1. kesterite Cu₂BeSnSe₄, Al_Be: ML-hybrid DFT (HSE06) (remark: further charges may be stable) (1+/0) charge transition level above the VBM 1.19 eV
2. a-Ge₄Si₃₈Te₅₈: ML-r2SCAN+rVV10 (remark: a learned potential made the glass) formation energy 0.04 eV atom⁻¹
3. KErMoSO₈ [C2/m]: ML-r2SCAN and HSE06 static dielectric constant κ 8.4
4. Y₄SnMo₃AsC₆ [Pm-3m], (2 1 1) facet: ML-DFT (r2SCAN) WF 3.38 eV
5. C₄H₄Br₂O₂ [Pbca]: ML-r2SCANh static dielectric constant κ 4.23
6. GeRuSiO₆ [P4₂nm]: ML-hybrid DFT (HSE06) ε∞ 4.98
7. Li₂NiFe₂Se₅ [C2/m]: ML-r2SCAN+U formation enthalpy -0.63 eV atom⁻¹
8. amorphous Si77Y23 oxynitride with 31% N: ML-r2SCAN+rVV10 (remark: a learned potential made the glass) mass density 3.30 g cm⁻³